At the ML-r2SCAN+SOC level, monoclinic Mg$_3$V$_2$O$_8$ (No. 12) shows an α (VB spin splitting) of 0.0000 eV Å.

At the ML-r2SCAN+SOC level, triclinic C$_8$H$_{16}$Br$_2$N$_2$OPtS (No. 2) shows an α (VB spin splitting) of 0.0000 eV Å.

At the ML-r2SCAN+SOC level, monoclinic In$_2$PbCl$_8$ (No. 12) shows an α (VB spin splitting) of 0.0000 eV Å.

At the ML-r2SCAN+SOC level, rhombohedral CdCa$_6$O(AsO$_4$)$_4$ (No. 166) shows an α (VB spin splitting) of 0.0000 eV Å.

At the ML-r2SCAN+SOC level, tetragonal LaBi$_2$O$_4$Cl (No. 123) shows an α (VB spin splitting) of 0.0000 eV Å.

According to ML-r2SCAN+SOC, orthorhombic Ba$_4$(CN$_2$)N$_2$ (No. 62) has an α (VB spin splitting) of 0.0000 eV Å.

According to ML-r2SCAN+SOC, orthorhombic TlGa$_4$I$_5$ (No. 71) has an α (VB spin splitting) of 0.0000 eV Å.

At the ML-r2SCAN+SOC level, Sr3InP3 (R3) shows an α (VB spin splitting) of 0.0877 eV Å.